These calculated values have been blurred a little, so none is exact

We ran approximate HSE06 on a complex of one Cl atom in place of a host C atom and one F atom in an interstitial position at nearest-neighbour separation in 4H-SiC and found that its binding energy (positive if they attract) (Cl_C(0) + F_i(-1) → Cl_C–F_i(-1)) is 0.91 eV.

When carbon replacing a gallium atom next to a tin atom occupying a gallium site in wurtzite GaN [P63mc] is calculated with approximate HSE06, the fixed-charge binding energy for C_Ga(+1) + Sn_Ga(+1) → C_Ga–Sn_Ga(+2) is -0.53 eV.